Surrogate-model predictions

## LaNi₂(110)/RbSmSe₂(101̄4)
surrogate r²SCAN+rVV10 results
remark: this method failed a lab check: work of separation
work of separation: 1.1 J/m²

## ZnSiO₃(100)/RbAlF₄(100)
surrogate r²SCAN+rVV10 results
work of separation: 0.8 J/m²

## C2/m TaAs2(10-1) on P63/mmc MoSe2(0001)
surrogate r²SCAN+rVV10 results
remark: this method failed a lab check: work of separation
work of separation: 0.3 J/m²

## P63/mmc Ti3SiC2(0001) on Fd-3m ZrMo2(110)
surrogate r²SCAN+rVV10 results
work of separation: 5.1 J/m²